ML estimates for real and hypothetical materials (not calculations):

compound & space group & system & theory & E$_{form}$ [eV] \\
\hline
orthorhombic CdSr$_{2}$Se$_{3}$ & #43 & neutral Se vacancy (VSe), Se-rich & ML-r2SCAN & 3.04 \\
IrIn3 & Pnma & neutral In vacancy, In-rich & ML-r2SCAN & 1.15 \\
monoclinic Tc$_{8}$Nb$_{18}$C$_{3}$N$_{8}$ & #10 & neutral Nb vacancy (VNb), Nb-rich & ML-r2SCAN & 2.33 \\
cubic HfCo$_{2}$Ge & #225 & neutral Hf vacancy (VHf), Hf-rich & ML-r2SCAN & 2.97 \\
orthorhombic Rh$_{2}$Sr$_{7}$O$_{2}$ & #44 & neutral Sr vacancy (VSr), Sr-rich & ML-r2SCAN & 1.35 \\
Au2CdAsS4 & Pmn21 & neutral Cd vacancy, Cd-rich & ML-r2SCAN & 1.89 \\
tetragonal ordered Zn$_{0.5}$Mg$_{0.5}$Se & #122 & neutral Se vacancy (VSe), Se-rich & ML-r2SCAN & 4.13 \\
orthorhombic Ir$_{4}$BiGa$_{3}$O$_{14}$ & #51 & neutral O vacancy (VO), O-rich & ML-r2SCAN & 2.55 \\
monoclinic In$_{2}$AgO$_{6}$ & #12 & neutral O vacancy (VO), O-rich & ML-r2SCAN & 0.25 \\
cubic NiV$_{3}$ & #223 & neutral Ni vacancy (Vac$_{\mathrm{Ni}}$), Ni-rich & ML-r2SCAN & 3.58 \\
YZrN2 & R-3m & neutral N vacancy, N-rich & ML-r2SCAN & 4.26 \\
triclinic Na$_{3}$Nb$_{3}$Si$_{10}$Ag$_{8}$O$_{33}$ & #2 & neutral O vacancy (VO), O-rich & ML-r2SCAN & 4.09 \\
orthorhombic Ga$_{6}$Fe$_{6}$Hf & #71 & neutral Hf vacancy (VHf), Hf-rich & ML-r2SCAN & 3.07 \\
triclinic V$_{2}$Ba$_{2}$O$_{7}$ & #2 & neutral O vacancy (Vac$_{\mathrm{O}}$), O-rich & ML-r2SCAN & 4.66 \\
tetragonal Al$_{2}$TeSe$_{4}$ & #87 & neutral Te vacancy (VTe), Te-rich & ML-r2SCAN+rVV10 & 1.66 \\
HfFe6V6 & P6/mmm & neutral Hf vacancy, Hf-rich & ML-r2SCAN & 4.16 \\